Surrogate-model predictions

With ML-predicted r2SCAN+rVV10, we obtain for hexagonal TaSi₂ (101̄1)/tetragonal PdHg (101) a work per unit area to separate the interface into two free surfaces of 2.6 J/m^2.